the junction between PbTiO3 and SrZr0.25Sn0.75O3 on Sr0.5Ca0.5Zr0.75Ti0.25O3(001) was studied in an ML model of a dielectric-dependent hybrid with spin–orbit coupling (remark: this method failed a lab check), where its CBM of SrZr0.25Sn0.75O3 relative to PbTiO3 equals 1.49 eV.

Hf3Co4Si4 (space group Immm) was studied in ML-r2SCAN, where its electron-phonon resistivity at 300 K equals 55 uOhm cm.

Within ML-r2SCAN, amorphous Ge19.4La17.8Ta2.4O38.7N21.8 (remark: a learned potential made the glass) is found to have an energy of formation (E_form) of -2.22 eV atom⁻¹.

Within ML-r2SCAN, SrTaF7 (space group P2_1/m) (remark: without LO-TO splitting) is found to have a highest phonon wavenumber at q = 0 (without LO–TO splitting) of 662 cm⁻¹.